Estimates for ideal, clean interfaces

surrogate r2SCAN+rVV10 run on cobalt disilicide (110)–platinum (111) interface (remark: this method has passed no lab check, and failed one on pairs that react) finished: separation work = 4.4 J m⁻²
surrogate r2SCAN+rVV10 run on antiperovskite Na₃OCl (100) on a trigonal erbium oxyselenide (0001) substrate finished: ideal work of separation (W_sep) = 1 J m⁻²
surrogate r2SCAN+rVV10 run on cubic erbium antimonide (100) on a hexagonal Ru₂B₃ (10-10) substrate finished: ideal work of separation (W_sep) = 2.3 J m⁻²
surrogate r2SCAN+rVV10 run on cubic strontium sulfide (100) on a tetragonal palladium sulfide (001) substrate finished: ideal work of separation (W_sep) = 0.9 J m⁻²
surrogate r2SCAN+rVV10 run on Im-3m Fe(100) on I4/mcm TlInSe2(110) (remark: this method failed a lab check: work of separation) finished: ideal work of separation (W_sep) = 1.8 J m⁻²
surrogate r2SCAN+rVV10 run on R-3m Sr2NBr(10-14) on R-3m La2GeI2(0001) finished: ideal work of separation (W_sep) = 0.4 J m⁻²
surrogate r2SCAN+rVV10 run on P6/mmm NbB2(10-11) on P63/mmc V2AlC(0001) finished: ideal work of separation (W_sep) = 4.6 J m⁻²
surrogate r2SCAN+rVV10 run on Fm-3m PtSn2(111) on Pmmn TaNi3(100) finished: ideal work of separation (W_sep) = 2.5 J m⁻²